ML-r²SCAN+rVV10 predicts that the (0001) surface of YFe2 (space group P63/mmc) has a vacuum work function of 2.87 eV.
ML-r2SCAN predicts that a V_N[0] center in MgTiN2 (space group P3m1) (in the nitrogen-rich limit) has an E_form of 2.57 eV.
ML-r²SCAN+rVV10 with HSE06 band edges gives the tetragonal SrHCl(001)/kesterite Cu2ZnSnS4(100) interface a VBM of SrHCl relative to Cu2ZnSnS4 of -0.20 eV.
ML-HSE06 predicts that amorphous Si52Y26Al22 oxide (remark: a learned potential made the glass) has a predicted electronic gap counting tail states of 5.76 eV.